# Values estimated by a neural network for possibly hypothetical materials

Calculations on the (21-31) face of Ba6 Br14 Mn1 (R-3, no. 148) with ML-DFT (r2SCAN) yield a surface energy γ of 0.23 J/m^2.
With ML-r²SCAN+rVV10, we obtain for amorphous (Bi2O3)0.37(ZrO2)0.63 (remark: a learned potential made the glass) an E_form of -2.48 eV atom⁻¹.
With ML-DFT (r2SCAN), we obtain for Ba2Rh2Al3 (C2/m) a predicted band gap E_g of 0.00 eV.
With ML-HSE06+SOC, we obtain for a Mg0.6875Hg0.3125Te/Cd0.375Hg0.625Te heterostructure, pseudomorphic on Hg0.25Mg0.75Te(001) (remark: this method failed a lab check) an electron barrier from Hg0.3125Mg0.6875Te into Hg0.625Cd0.375Te of -0.86 eV.